Machine-learning estimates, not calculations

| Crystal | Theory | Remark | Work of separation [J/m²] |
|---|---|---|---|
| monoclinic Pt₃Si (110) on top of tetragonal Mo₅Ge₃ (110) | estimated r²SCAN+rVV10 | - | 3.92 |
| P-31m Li2ZrF6(10-10) on Pmc21 AlGaN2(010) [wurtzite (10-10)] | estimated r²SCAN+rVV10 | - | 1 |
| rhombohedral nickel subsulfide (011̄2) on top of cubic LaMg (100) | estimated r²SCAN+rVV10 | - | 3.36 |
| I4/mmm In(110) on F-43m AlSb(110) | estimated r²SCAN+rVV10 | this method failed a lab check: work of separation | 0.82 |
| orthorhombic chromium monoboride (111) on top of orthorhombic zinc germanium nitride (100) | estimated r²SCAN+rVV10 | this method failed a lab check: work of separation | 2.54 |
| Fm-3m ThN(111) on Fddd TiSi2(010) | estimated r²SCAN+rVV10 | - | 2.94 |
| zinc-blende boron nitride (100) on top of cubic rubidium auride (100) | estimated r²SCAN+rVV10 | - | 0.99 |
| cubic lithium telluride (110) on top of rhombohedral KLaTe₂ (101̄4) | estimated r²SCAN+rVV10 | - | 0.53 |
| Zr(0001) on GaN(11−20) (wurtzite structure) | estimated r²SCAN+rVV10 | this method failed its lab check | 3.18 |
| trigonal magnesium bromide (0001) on top of orthorhombic silver thioarsenate (010) | estimated r²SCAN+rVV10 | - | 0.22 |
| 3C-Ag (111) on top of cubic neodymium hexaboride (111) | estimated r²SCAN+rVV10 | - | 1.55 |
| Os(0001) on NbSi2(0001) (C40 structure) | estimated r²SCAN+rVV10 | this method has passed no lab check, and failed one on pairs that react | 4.68 |
| tetragonal niobium phosphide (001) on top of tetragonal titanium trialuminide (001) | estimated r²SCAN+rVV10 | - | 4 |
| face-centered cubic gold (100) on top of cubic Pd₃Sn (111) | estimated r²SCAN+rVV10 | - | 2.56 |
| cubic V₃Ge (100) on top of tetragonal dimolybdenum nitride (001) | estimated r²SCAN+rVV10 | - | 3.89 |
| hexagonal cobalt (101̄1) on top of tetragonal PdHg (101) | estimated r²SCAN+rVV10 | - | 2.71 |
| trigonal CaMg₂Sb₂ (0001) on top of rhombohedral KTbS₂ (0001) | estimated r²SCAN+rVV10 | - | 0.27 |
| hexagonal Ta₅N₆ (0001) on top of L12 ThRh₃ (111) | estimated r²SCAN+rVV10 | - | 3.24 |
| CsCl-type YAg (110) on top of rhombohedral barium hexafluorotitanate (011̄2) | estimated r²SCAN+rVV10 | this method failed a lab check: work of separation | 1.32 |
| orthorhombic copper diselenide (101) on top of orthorhombic FeAl₃Si₂ (001) | estimated r²SCAN+rVV10 | - | 2.49 |
| rhombohedral Bi₂GeTe₄ (0001) on top of rhombohedral Bi₂Te₂Se (0001) | estimated r²SCAN+rVV10 | - | 0.3 |
| tetragonal NiSi₃P₄ (100) on top of NaCl-type potassium iodide (110) | estimated r²SCAN+rVV10 | - | 0.28 |
| Pm-3m ZrRu(110) on P6/mmm NbAu2(10-10) | estimated r²SCAN+rVV10 | - | 4.97 |
| γ-Ni (111) on top of hexagonal zinc oxide (0001)A | estimated r²SCAN+rVV10 | this method failed a lab check: work of separation | 2.41 |
| tetragonal TiAlN₂ (110) [rock salt (100)] on top of silica (100) [P4₁2₁2] | estimated r²SCAN+rVV10 | this method failed a lab check: work of separation | 2.32 |
| germanium dioxide (100) (rutile structure) covered by indium (101) | estimated r²SCAN+rVV10 | this method failed a lab check: a work of adhesion's change between two substrates | 0.52 |
| Ce(111) on N-ended TaN(0001) (tungsten carbide structure) | estimated r²SCAN+rVV10 | this method has passed no lab check, and failed one on pairs that react | 5.56 |
| cubic trimolybdenum silicide (110) on top of rhombohedral RbDyO₂ (101̄4) | estimated r²SCAN+rVV10 | this method failed a lab check: work of separation | 1.79 |
| Pbcn V2C(010) on Im-3m V(110) | estimated r²SCAN+rVV10 | - | 5.24 |
| tetragonal yttrium disilicide (103) on top of yellow thallium iodide (001) | estimated r²SCAN+rVV10 | this method failed a lab check: work of separation | 0.42 |
| cubic Laves phase PrMg₂ (110) on top of orthorhombic lanthanum lutetium oxide (001) | estimated r²SCAN+rVV10 | this method failed a lab check: work of separation | 1.75 |
| orthorhombic antimony selenide (100) on top of cubic platinum diphosphide (110) | estimated r²SCAN+rVV10 | - | 0.86 |